Properties predicted by machine learning (not calculations):

melt-quenched amorphous Ge<sub>0.1</sub>As<sub>0.37</sub>P<sub>0.27</sub>Te<sub>0.26</sub>
functional: ML-r2SCAN+rVV10
remark: a learned potential made the glass
density: 4.6 g cm⁻³

Sr3Ga2P4 in C2/c
functional: ML-HSE06
estimated E<sub>g</sub>: 1.7 eV

Sr2MgBr6 in P-3m1
functional: ML-r2SCAN
hole eff. mass: 1.6 mₑ

Fe<sub>2</sub>Pd<sub>7</sub>RuPt<sub>5</sub>(10-1) in P-1, #2
functional: ML-r2SCAN
γ<sub>surf</sub>: 1.9 J m⁻²